Estimates from a network trained on simulations

Crystal, Space group, Functional, Refractive index
Ca3Al3Ga4SbSe12, R-3m, ML-r2SCAN and r2SCAN+rVV10, 2.5
Li3ScTi2Nb2O12, R3, "ML-HSE06, of the electrons alone, at long wavelengths", 2.2
BeNiO3, R-3, ML-DFT-HSE06, 2.7
Hf3GeO8, P-42m, "ML-PBEsol, of the electrons alone, at long wavelengths", 2.2
NaSmS2, R-3m, ML-r2SCAN and r2SCAN+rVV10, 2.2
Sr2NiHfO6, Fm-3m, ML-r2SCAN+U and HSE06, 2.4
PBe2GaSe4, I-42m, ML-DFT-r2SCAN, 2.8
Mg2Mn3O8, C2/m, ML-DFT-HSE06, 2.2
Sc3Ni3TaSi2O14, C2/m, ML-r2SCAN+U and HSE06, 2.0
Ba2ScGaSnS6, Cmc21, ML-r2SCAN and r2SCAN+rVV10, 2.5
BaSrZnSbAs, Cmc21, ML-r2SCAN and r2SCAN+rVV10, 3.1
Ag3OsF12, P-1, ML-DFT-HSE06, 2.1
Mg3CdTe4, P-43m, "ML-HSEsol, of the electrons alone, at long wavelengths", 2.3
AcGaO3, Pnma, ML-DFT-r2SCAN, 2.1
YTa7O19, P-6c2, ML-r2SCAN and HSE06, 2.2
Cd2Ge3O8, P63mc, ML-DFT-HSE06, 1.9
CaSnP2, I-42d, "ML-r2SCANh, of the electrons alone, at long wavelengths", 2.8
La4Gd3Y2Sb3O21, P-1, ML-DFT-r2SCAN, 2.0
Ca2Sc(SeO3)2Cl2, Pnnm, ML-r2SCAN+U and HSE06, 1.8
LiLuMo3O8, P3m1, ML-DFT-HSE06, 2.3
Nb3O7F, Cmmm, ML-DFT-HSE06, 2.3
Ba2HfSe4, I4/mmm, ML-DFT-HSE06, 2.6
Cs2CdSnO9, P21/m, "ML-r2SCAN, of the electrons alone, at long wavelengths", 1.7
Ag4SCl2, Fd-3m, ML-r2SCAN+rVV10 and HSE06, 2.2
Tl4Cu4Ag2TeBr14, P-1, ML-r2SCAN and r2SCAN+rVV10, 2.5
Ba2Cu2Si3GeB2S14, P31, ML-DFT-HSE06, 2.3
BaInAlTe4, P4/nbm, ML-DFT-HSE06, 2.6
LaCrMoS6, P-31c, ML-DFT-HSE06, 3.2
VRuAs, F-43m, ML-DFT-r2SCAN, 5.2
LiSbF6, R-3, ML-DFT-r2SCAN, 1.42
CaInGaTe4, P4/nbm, ML-r2SCAN and r2SCAN+rVV10, 3.0
Ca2NI, R-3m, ML-DFT-r2SCAN, 2.3